ML-r2SCAN+rVV10 predicts that C11H7ClFRb3O (No. 2) has an electron DOS effective mass of 5.0 m₀.
ML-DFT (r2SCAN) predicts that MoO(P2O7) (No. 62) has an electron DOS effective mass of 5.6 m₀.
ML-DFT (r2SCAN) predicts that K18P5Pb3O23F3 (No. 216) has an electron DOS effective mass of 5.1 m₀.
ML-r2SCAN+rVV10 gives Al3Se3I (No. 62) an electron DOS effective mass of 1.08 m₀.
ML-DFT (r2SCAN) predicts that Rb12Cd3P15BrCl2O45 (No. 111) has an electron DOS effective mass of 0.69 m₀.
ML-DFT (r2SCAN) predicts that Ba2SrGaBO6 (No. 139) has an electron DOS effective mass of 0.47 m₀.
ML-DFT (r2SCAN) predicts that Rb3Na4TlSi2O8 (No. 12) has an electron DOS effective mass of 1.67 m₀.
ML-DFT (r2SCAN) predicts that Na2MgSn2S6 (No. 12) has an electron DOS effective mass of 1.32 m₀.
ML-r2SCAN+rVV10 gives KAgPuCl6 (No. 163) an electron DOS effective mass of 15.9 m₀.
ML-r2SCAN+rVV10 gives C13H9ClI2O4 (No. 2) an electron DOS effective mass of 6.2 m₀.
ML-r2SCAN+rVV10 gives ZnInF3 (No. 1) an electron DOS effective mass of 0.93 m₀.
ML-DFT (r2SCAN) predicts that RbNaGd2S4 (C2) has an electron DOS effective mass of 1.16 m₀.
ML-r2SCAN+rVV10 predicts that CsKZn2As2O6 (P4/mbm) has an electron DOS effective mass of 1.89 m₀.
ML-r2SCAN+rVV10 predicts that Mo2H7ClN4O4S (No. 2) has an electron DOS effective mass of 9.3 m₀.
ML-r2SCAN+rVV10 predicts that Y2Ge3S6 (No. 166) has an electron DOS effective mass of 1.28 m₀.
ML-DFT (r2SCAN) predicts that Ba3FeAs3 (No. 176) has an electron DOS effective mass of 4.9 m₀.
ML-r2SCAN+rVV10 gives WO2F2 (No. 9) an electron DOS effective mass of 2.34 m₀.
ML-r2SCAN+rVV10 gives C5H16N2O11Se2U (No. 2) an electron DOS effective mass of 34 m₀.
ML-r2SCAN+rVV10 predicts that HfH2S (No. 164) has an electron DOS effective mass of 1.74 m₀.
ML-r2SCAN+rVV10 predicts that Cs2TlBr5 (No. 14) has an electron DOS effective mass of 0.80 m₀.
ML-r2SCAN+rVV10 gives Rb2NaVS4 (No. 70) an electron DOS effective mass of 2.55 m₀.
ML-r2SCAN+U predicts that InYCo2F8 (No. 65) has an electron DOS effective mass of 12.9 m₀.
ML-r2SCAN+rVV10 gives Cu3Sr3Sb2As (No. 2) an electron DOS effective mass of 1.17 m₀.
ML-r2SCAN+U predicts that TiWF6 (No. 41) has an electron DOS effective mass of 9.3 m₀.
ML-DFT (r2SCAN) gives CsScSn2F8 (No. 2) an electron DOS effective mass of 1.58 m₀.
ML-DFT (r2SCAN) predicts that Sr2La2O5 (No. 12) has an electron DOS effective mass of 1.05 m₀.
ML-r2SCAN+rVV10 predicts that B14H20N2S2 (No. 2) has an electron DOS effective mass of 4.5 m₀.
ML-DFT (r2SCAN) predicts that Rb2Pt(OH)6 (No. 148) has an electron DOS effective mass of 3.1 m₀.
ML-hybrid DFT (HSE06) predicts that Y5GaS9 (P-1) has an electron DOS effective mass of 1.19 m₀.
ML-r2SCAN+rVV10 gives FrCsMn4Br5Cl5 (No. 13) an electron DOS effective mass of 3.4 m₀.
ML-r2SCAN+rVV10 predicts that Rb2HgPbCl6 (No. 139) has an electron DOS effective mass of 0.87 m₀.
ML-DFT (r2SCAN) predicts that BiCuPtSe3 (No. 19) has an electron DOS effective mass of 0.77 m₀.